A fitted model's guesses (not simulated directly).

ML-r2SCAN+rVV10 run on Ta2O5-SrO-La2O3 glass (37.7 mol% Ta2O5 and 16.2 mol% La2O3, balance SrO) (remark: a learned potential made the glass) finished: Young's modulus (Y) = 73 GPa